Surrogate-model predictions

According to ML-predicted HSE, Be migration by the vacancy mechanism in HfO2 [Pca21] (polar orthorhombic, on Hf's site, paired with a vacancy of Hf, charge -6) has a migration barrier of 1.87 eV.
At the ML-predicted HSE level, chromium diffusing interstitially in hexagonal boron nitride (singly positive) shows a migration barrier of 0.34 eV.
According to ML-estimated HSE, palladium diffusing interstitially in zircon-type hafnium(IV) silicate (singly positive) has a migration barrier of 0.38 eV.
At the surrogate r²SCAN level, antimony diffusing interstitially in diamond-cubic elemental silicon (triply positive) shows a migration barrier of 1.51 eV.
According to estimated r²SCAN, hafnium diffusing interstitially in bixbyite yttrium sesquioxide (doubly positive) has a migration barrier of 2.15 eV.
According to ML-r²SCAN, vanadium diffusing interstitially in 3C-carborundum (net charge 0) has a migration barrier of 2.02 eV.
According to estimated HSE, nitrogen diffusing interstitially in wurtzite beryllium monoxide (singly positive) has a migration barrier of 1.99 eV.
According to ML-estimated HSE, phosphorus diffusing interstitially in wurtzite zinc monoxide (singly positive) has a migration barrier of 1.43 eV.
According to surrogate r²SCAN, Cr migration by the interstitial mechanism in GeO2 [P42/mnm] (rutile, charge +3) has a migration barrier of 1.66 eV.
At the ML-estimated r²SCAN level, Zr migration by the interstitial mechanism in LiTaO3 [R3c] (rhombohedral, charge +4) shows a migration barrier of 3.32 eV.
According to surrogate HSE, the silicon–vacancy pair moving on the gallium sublattice in zinc-blende gallium(III) antimonide (doubly negative) has a migration barrier of 1.97 eV.